Calculated results with some random noise added

With approximate hybrid DFT (HSE06), we obtain for V(P)–Te(P) in gallium phosphide (GaP) (remark: Te_P–v_P can rearrange into a lower defect; v_P can rearrange into a lower defect) a binding energy (positive if they attract) (Fermi level at mid-gap) of 0.83 eV.
With approximate hybrid DFT (HSE06), we obtain for Mg on Zn's site next to Mg on Zn's site in wurtzite ZnO (space group P63mc) a binding energy (positive if they attract) (between neutral defects) of 0.03 eV.
With approximate hybrid DFT (HSE06), we obtain for O(i)–N(C) in 4H-silicon carbide a binding energy (positive if they attract) (between neutral defects) of 0.78 eV.
With approximate hybrid DFT (HSE06), we obtain for Al on In's site next to Ga on In's site in bixbyite In2O3 (space group Ia-3) a binding energy (positive if they attract) (Al_In(+1) + Ga_In(0) → Al_In–Ga_In(+1)) of 0.53 eV.
Calculations on Si(Hf)–N(O) in ferroelectric orthorhombic hafnium oxide with approximate hybrid DFT (HSE06) (remark: some electrons of N_O–Si_Hf(-3) may be the host's own) yield a binding energy (positive if they attract) (N_O(-1) + Si_Hf(-2) → N_O–Si_Hf(-3)) of 0.16 eV.
With approximate hybrid DFT (HSE06), we obtain for Ge(Si)–B(Si) in beta-silicon nitride (space group P63/m, No. 176) a binding energy (positive if they attract) (B_Si(0) + Ge_Si(0) → B_Si–Ge_Si(0)) of 0.22 eV.
With approximate hybrid DFT (HSE06), we obtain for C on S's site next to a vacancy of W in 2H-WS2 (space group P63/mmc) a binding energy (positive if they attract) (C_S(-1) + v_W(-1) → C_S–v_W(-2)) of 1.09 eV.
With approximate hybrid DFT (HSE06), we obtain for C(N)–Al(B) in h-boron nitride (space group P63/mmc, No. 194) a binding energy (positive if they attract) (Fermi level at the valence band's top) of 0.66 eV.
With approximate hybrid DFT (HSE06), we obtain for Ta(Hf)–La(Zr) in HZO (HfZrO4) (space group Pc, No. 7) (an ordered alloy) a binding energy (positive if they attract) (Fermi level at mid-gap) of 0.28 eV.
With approximate hybrid DFT (HSE06), we obtain for In(Si)–Ga(Si) in silicon (Si) a binding energy (positive if they attract) (Ga_Si(-1) + In_Si(0) + h⁺ → Ga_Si–In_Si(0)) of 0.57 eV.
With approximate hybrid DFT (HSE06), we obtain for V(Ga)–F(O) in monoclinic gallium oxide (remark: v_Ga can rearrange into a lower defect) a binding energy (positive if they attract) (F_O(+1) + v_Ga(0) → F_O–v_Ga(+1)) of 0.5 eV.
With approximate hybrid DFT (HSE06), we obtain for Na(Mg)–Na(Mg) in magnesium oxide (MgO) a binding energy (positive if they attract) (Na_Mg(0) + Na_Mg(0) → Na_Mg–Na_Mg(0)) of 0.64 eV.
Calculations on V(O)–V(In) in IGZO (InGaZnO4) (space group P2/m, No. 10) (an ordered alloy) with approximate hybrid DFT (HSE06) yield a binding energy (positive if they attract) (v_In(-2) + v_O(+2) → v_In–v_O(0)) of 2.4 eV.
Calculations on Ge(Ga)–Be(Ga) in gallium nitride (GaN) with approximate hybrid DFT (HSE06) yield a binding energy (positive if they attract) (Be_Ga(-1) + Ge_Ga(+1) → Be_Ga–Ge_Ga(0)) of 0.16 eV.
With approximate hybrid DFT (HSE06), we obtain for N(O)–La(Zr) in monoclinic zirconia (space group P21/c, No. 14) (remark: the host may rearrange around La_Zr–N_O(+5); La_Zr–N_O(+5) may not be converged) a binding energy (positive if they attract) (La_Zr(0) + N_O(+5) → La_Zr–N_O(+5)) of 1.83 eV.
With approximate hybrid DFT (HSE06), we obtain for S(N)–Ca(Al) in aluminum nitride (AlN) a binding energy (positive if they attract) (Ca_Al(0) + S_N(+1) → Ca_Al–S_N(+1)) of 0.34 eV.